{"formula": "Fe2Li4Cs2O5", "sg": "P42/mnm", "xc": "ML-r²SCAN+U", "hole mass (along c) [m_e]": 10.6}
{"formula": "Cd3SiO5", "sg": "Cc", "xc": "ML-r2SCAN", "Young's modulus [GPa]": 96}